Machine-learning estimates, not calculations

| Compound | Functional | Remark | W_sep [J/m2] |
|---|---|---|---|
| TlCl (110) [Pm-3m]/SiS2 (010) [Ibam] | ML-r2SCAN+rVV10 | - | 0.23 |
| LiTl (110) [Pm-3m]/Nb2Se (100) [C2/m] | ML-r2SCAN+rVV10 | - | 1.44 |
| Ce (111) in contact with molybdenum disilicide-type WSi2 (110) | ML-r2SCAN+rVV10 | this method has passed no lab check, and failed one on pairs that react | 3.08 |
| TmIn3 (100) [Pm-3m]/NbN (100) [Fm-3m] | ML-r2SCAN+rVV10 | - | 2.09 |
| CdSnP2 (100) [I-42d]/PtP2 (100) [Pa-3] | ML-r2SCAN+rVV10 | - | 1.42 |
| Cr5B3 (001) [I4/mcm]/InPO4 (011) [Cmcm] | ML-r2SCAN+rVV10 | this method failed a lab check: work of separation | 2.72 |
| Tm (10-11) [P63/mmc]/LaZn (110) [Pm-3m] | ML-r2SCAN+rVV10 | - | 2.05 |
| CoAl (110) in contact with lithium niobate-type LiTaO3 (10−10) | ML-r2SCAN+rVV10 | this method failed a lab check: a work of adhesion's change between two substrates | 1.35 |
| CuAu (101) in contact with Zr-terminated 211 MAX-type Zr2SnC (0001) | ML-r2SCAN+rVV10 | this method has passed no lab check, and failed one on pairs that react | 3.75 |
| NbAs (001) [I41md]/Y2BiO2 (101) [I4/mmm] | ML-r2SCAN+rVV10 | - | 2.17 |
| BaAgSb (10-12) [P63/mmc]/ZnF2 (100) [P42/mnm] | ML-r2SCAN+rVV10 | - | 0.93 |
| Cu2O (111) [Pn-3m]/InF3 (01-12) [R-3c] | ML-r2SCAN+rVV10 | - | 1.14 |
| Li (100) [Im-3m]/ThOS (001) [P4/nmm] | ML-r2SCAN+rVV10 | this method failed a lab check: work of separation | 1.01 |
| Ag (100) [Fm-3m]/Sr2NI (11-20) [R-3m] | ML-r2SCAN+rVV10 | this method failed a lab check: work of separation | 0.85 |
| Bi4O7 (010) [P-1]/CdCl2 (0001) [R-3m] | ML-r2SCAN+rVV10 | - | 0.23 |
| YMg (100) [Pm-3m]/TiGa3 (112) [I4/mmm] | ML-r2SCAN+rVV10 | - | 2.58 |
| I-43d Cu15Si4(100) on I4/mmm MoSi2(001) | ML-r2SCAN+rVV10 | - | 2.81 |
| HfSi (110) [Pnma]/NbSe2 (0001) [P63/mmc] | ML-r2SCAN+rVV10 | - | 1.27 |
| FeNi3 (110) [Pm-3m]/Mo (110) [Im-3m] | ML-r2SCAN+rVV10 | - | 5.26 |
| WS2 (0001) [P63/mmc]/NaInS2 (10-14) [R-3m] | ML-r2SCAN+rVV10 | - | 0.29 |
| SrTiO3 (110) [Pm-3m]/ZnF2 (100) [P42/mnm] | ML-r2SCAN+rVV10 | - | 1.99 |
| TmTl (111) [Pm-3m]/CuSe2 (101) [Pnnm] | ML-r2SCAN+rVV10 | - | 3.02 |
| LiGa (110) [Fd-3m]/SrMg (100) [Pm-3m] | ML-r2SCAN+rVV10 | - | 1.32 |
| TaS2 (0001) [P63/mmc]/KNdS2 (10-14) [R-3m] | ML-r2SCAN+rVV10 | this method failed a lab check: work of separation | 0.52 |